Estimated by a model fitted to DFT

Task: estimate the ML-r²SCAN+rVV10 result for rhombohedral barium titanate (11-20) covered by cubic zirconium oxysulfide (110).
Answer: work of separation 1.5 J/m²

Task: estimate the ML-r²SCAN+rVV10 result for hexagonal zirconium(10-11) covered by CsCl-type TbZn(111).
Answer: work of separation 2.7 J/m²

Q: What does ML-r²SCAN+rVV10 give for I4/mmm Ba2SnO4(001) on I4/mmm Ba2ZrO4(001)?
A: The work of separation is 1.5 J/m².

Q: What does ML-r²SCAN+rVV10 give for perovskite yttrium scandate (100) covered by bcc tantalum(110) (remark: this method failed a lab check: work of separation)?
A: The work of separation is 2.2 J/m².

Task: estimate the ML-r²SCAN+rVV10 result for trigonal platinum diselenide (0001) covered by tetragonal cobalt distannide (100).
Answer: work of separation 0.6 J/m²

Task: estimate the ML-r²SCAN+rVV10 result for rhombohedral gallium oxide (01-12) covered by cubic YbHg(110) (remark: this method failed a lab check: work of separation).
Answer: work of separation 2.1 J/m²

Q: What does ML-r²SCAN+rVV10 give for orthorhombic RbO(001) covered by cubic magnesium ditelluride (110)?
A: The work of separation is 0.4 J/m².

Task: estimate the ML-r²SCAN+rVV10 result for defect chalcopyrite zinc aluminum telluride (100) covered by cubic titanium carbide (100) (remark: this method failed a lab check: work of separation).
Answer: work of separation 0.3 J/m²

Task: estimate the ML-r²SCAN+rVV10 result for cubic yttrium phosphide (100) covered by trigonal tantalum hemicarbide (10-10).
Answer: work of separation 2.9 J/m²

Q: What does ML-r²SCAN+rVV10 give for N-terminated ε-TaN-structured tantalum nitride (11−21) with a rhenium(0001) overlayer (remark: this method has passed no lab check, and failed one on pairs that react)?
A: The work of separation is 3.6 J/m².

Q: What does ML-r²SCAN+rVV10 give for tetragonal AlInAs2(112) [zincblende (110)] covered by tetragonal barium titanate (110)?
A: The work of separation is 1.4 J/m².

Q: What does ML-r²SCAN+rVV10 give for Pm-3m LaCd(110) on Cmcm NiB(111)?
A: The work of separation is 2.7 J/m².

Task: estimate the ML-r²SCAN+rVV10 result for orthorhombic AlO2H(100) covered by rhombohedral NaScO2(10-14).
Answer: work of separation 0.6 J/m²

Q: What does ML-r²SCAN+rVV10 give for P4/nmm InBi(001) on Pnma PtSi(100)?
A: The work of separation is 1.5 J/m².

Task: estimate the ML-r²SCAN+rVV10 result for Pnma FeB(110) on P63/mmc V2AlC(0001).
Answer: work of separation 4.6 J/m²

Q: What does ML-r²SCAN+rVV10 give for Fd-3m YPt2(110) on I4/mmm TiAl3(112)?
A: The work of separation is 3.4 J/m².

Q: What does ML-r²SCAN+rVV10 give for Cu(001) on LiNbO3(11−20) (lithium niobate structure) (remark: this method failed a lab check: a work of adhesion's change between two substrates)?
A: The work of separation is 0.9 J/m².

Q: What does ML-r²SCAN+rVV10 give for Im-3m V(110) on P21/m NbSe3(10-1)?
A: The work of separation is 2.4 J/m².

Q: What does ML-r²SCAN+rVV10 give for WC-type molybdenum phosphide (10-10) covered by γ′-Cu3Al(001)?
A: The work of separation is 2.3 J/m².

Q: What does ML-r²SCAN+rVV10 give for cubic Ca3BiN(100) covered by trigonal dititanium oxide (10-10) (remark: this method failed a lab check: work of separation)?
A: The work of separation is 2.2 J/m².

Task: estimate the ML-r²SCAN+rVV10 result for orthorhombic Cs2P3(111) covered by rock-salt gadolinium antimonide (100) (remark: this method failed a lab check: work of separation).
Answer: work of separation 0.6 J/m²

Q: What does ML-r²SCAN+rVV10 give for rhombohedral zinc hexafluorostannate (01-12) covered by cubic Ni3Ge(111) (remark: this method failed a lab check: work of separation)?
A: The work of separation is 0.4 J/m².

Task: estimate the ML-r²SCAN+rVV10 result for defect chalcopyrite zinc aluminum selenide (100) covered by orthorhombic chrome carbide (001) (remark: this method failed a lab check: work of separation).
Answer: work of separation 1.6 J/m²

Q: What does ML-r²SCAN+rVV10 give for P63/mmc Cr2AlC(0001) on R-3c LaCuO3(01-12)?
A: The work of separation is 7.7 J/m².

Q: What does ML-r²SCAN+rVV10 give for trigonal SrZn2P2(10-11) covered by cubic rubidium fluoride (100)?
A: The work of separation is 0.5 J/m².

Q: What does ML-r²SCAN+rVV10 give for half-Heusler yttrium platinum antimonide (100) covered by hexagonal tungsten carbide (10-10) (remark: this method failed a lab check: work of separation)?
A: The work of separation is 2.7 J/m².

Q: What does ML-r²SCAN+rVV10 give for cubic carbon(100) covered by tetragonal Sr2Nb5O9(001) (remark: this method failed a lab check: work of separation)?
A: The work of separation is 3.3 J/m².

Task: estimate the ML-r²SCAN+rVV10 result for R3m NiS(10-11) on I4/mmm In(101).
Answer: work of separation 1.4 J/m²

Q: What does ML-r²SCAN+rVV10 give for hexagonal tungsten diselenide (0001) covered by rhombohedral RbHoO2(10-14)?
A: The work of separation is 0.4 J/m².

Task: estimate the ML-r²SCAN+rVV10 result for C15 ZrW2(111) covered by Heusler Co2FeSi(100).
Answer: work of separation 5.6 J/m²

Task: estimate the ML-r²SCAN+rVV10 result for hexagonal Mn5Ge3(10-10) covered by hexagonal cadmium(10-11).
Answer: work of separation 1.7 J/m²

Q: What does ML-r²SCAN+rVV10 give for orthorhombic titanium monosilicide (210) covered by hexagonal cobalt(10-10)?
A: The work of separation is 3.7 J/m².